Calculated results with some random noise added

crystal, space group, system, theory, remark, result
o-hafnium oxide, #29, C_O-C_O, approximate HSE06, C_O–C_O(+4) may not be converged; a level of C_O–C_O may be missing, pair binding energy for C_O^2+ + C_O^2+ -> (C_O-C_O)^4+ (> 0 is attractive) 4.1 eV
diamond (carbon), -, As_C-As_C, approximate HSE06, As_C–As_C(0) has rearranged away from the named sites; the host may rearrange around As_C–As_C(0); As_C–As_C(0) may not be converged, pair binding energy for As_C^0 + As_C^0 -> (As_C-As_C)^0 (> 0 is attractive) 0.85 eV
4H-silicon carbide, #186, S_C-N_i, approximate HSE06, N_i can rearrange into a lower defect, pair binding energy for S_C^2+ + N_i^- -> (S_C-N_i)^+ (> 0 is attractive) 0.9 eV
wurtzite gallium nitride, -, Li_Ga-O_N, approximate HSE06, -, pair binding energy for Li_Ga^2- + O_N^+ -> (Li_Ga-O_N)^- (> 0 is attractive) 1.77 eV
β-Ga2O3, C2/m, interstitial O, approximate HSE06, -, transition level ε(+/0) measured from the VBM 1.32 eV
beta-silicon nitride, -, Al_Si-Ti_Si, approximate HSE06, -, pair binding energy for neutral pair from neutral constituents (> 0 is attractive) 0.12 eV
ZB gallium arsenide, -, B_Ga-Cu_Ga, approximate HSE06, -, pair binding energy for EF at the CBM (> 0 is attractive) 0.28 eV
hafnon (hafnium silicate), -, B_Si-P_Si, approximate HSE06, -, pair binding energy for B_Si^- + P_Si^- -> (B_Si-P_Si)^2- (> 0 is attractive) -0.19 eV
hexagonal boron nitride, -, "K_i diffusion, 1+ charge state", approximate HSE06, -, barrier to migration along the (0 0 1) plane 0.01 eV
α-alumina, -, Ti_Al-Zr_Al, approximate HSE06, -, pair binding energy for EF at midgap (> 0 is attractive) 0.17 eV
2H-aluminum nitride, -, Si_Al-V_N, approximate HSE06, -, pair binding energy for Si_Al^+ + V_N^2- -> (Si_Al-V_N)^- (> 0 is attractive) 1.91 eV
monoclinic IGZO (InGaZnO4), #10, "Si_Ga-V_In, chemically ordered alloy", approximate HSE06, Si_Ga–v_In(+1) can rearrange into a lower defect; the host may rearrange around Si_Ga–v_In(+1); Si_Ga–v_In can rearrange into a lower defect, transition level ε(+/-) measured from the VBM 0.62 eV